# Surrogate-model predictions for real and hypothetical materials

Formula; Symmetry; System; Functional; Surface energy [J/m2]
In8W7Se22(10-11) slab; #174; -; ML-r2SCAN+rVV10; 0.59
Li6Tl2Bi(11-20) slab; #189; -; ML-r²SCAN; 0.50
ZrNbO4(010) slab; #12; -; ML-r²SCAN; 0.98
ZnSiP2(114) slab; #122; -; ML-r2SCAN+rVV10; 1.24
BaMg2Zr4Ti8Te15(101) slab; #12; -; ML-r²SCAN; 0.57
Hf11Pd6(001) slab; #44; -; ML-r²SCAN; 1.84
Ca3Y7Ge6(0001) slab; #149; -; ML-r²SCAN; 0.85
Mg2PdSn2(30-38) slab; #194; -; ML-r²SCAN; 0.72
Ti5Al3CuO; C2221; (221) surface; ML-GGA-PBEsol; 2.03
NaSr3Ce3B2S12(010) slab; #2; -; ML-r²SCAN; 0.47
TiGe11Sb16(10-2) slab; #6; -; ML-r²SCAN; 0.38
SeS2(021) slab; #19; -; ML-r2SCAN+D4; 0.13
CuAlGe2N4(103) slab; #82; -; ML-r2SCAN+rVV10; 2.47
(SF3)(GaF4); #146; (10-14)-oriented surface; ML-r2SCAN+rVV10; 0.22
YMnIrSi2(101) slab; #121; -; ML-r²SCAN; 1.86
Y5Pt2Ag(001) slab; #140; -; ML-r2SCAN+rVV10; 1.12
Ti2Zn(112) slab; #139; -; ML-r2SCAN+rVV10; 2.28
Ca4CePu3N8(10-11) slab; #166; -; ML-LDA; 1.45
V5Ge3O; I4/mcm; (100) surface; ML-r²SCAN; 1.65
Ag2Au5; C2/c; (100) surface; ML-r²SCAN; 0.97
Ag2ZnGeTe3Se(20-1) slab; #8; -; ML-r2SCAN+rVV10; 0.44
Re2Sn; I4/mmm; (001) surface; ML-GGA-PBEsol; 1.17
Nb4V2Si5(010) slab; #72; -; ML-r²SCAN; 2.22
Y5ScAl3(11-21) slab; #189; -; ML-r²SCAN; 1.20